# A fitted model's guesses for real and hypothetical materials

| crystal | space group | functional | remark | result |
|---|---|---|---|---|
| BiCF$_{5}$ | P4$_{2}$/nmc | ML-DFT-r2SCAN | - | α$_{V}$/3 at 300 K 24.6 10⁻⁶/K |
| Fe$_{10}$Mg$_{13}$Ta$_{3}$ | P-42$_{1}$m | ML-DFT-r2SCAN | - | predicted band-gap energy 0.00 eV |
| Al$_{3}$Ru–a-HfO$_{2}$ interface | - | ML-DFT-r2SCAN | a learned potential made the glass | work per unit area to separate the interface without relaxation 2.07 J m⁻² |
| Cl$_{10}$Cr$_{2}$CsF$_{2}$Tl$_{3}$V$_{2}$(1-10) slab | P1 | ML-DFT-r2SCAN | - | E$_{surf}$ 0.13 J m⁻² |
| C$_{8}$Ge$_{10}$MoRbSe$_{4}$ | P422 | ML-r2SCAN+rVV10 | - | predicted band-gap energy 0.00 eV |
| glassy Sn–As–Sb–Se (22 at.% Sn, 31 at.% As, 17 at.% Sb and 30 at.% Se) | - | an ML model of a learned potential | - | mass density 5.37 g/cm3 |
| F$_{3}$NiO | P4$_{1}$ | ML-DFT-HSE06 | - | high-frequency relative permittivity 3.21 |
| Bi$_{2}$CaTi$_{6}$ | P-62m | ML-DFT-r2SCAN | - | B$_{0}$ 79 GPa |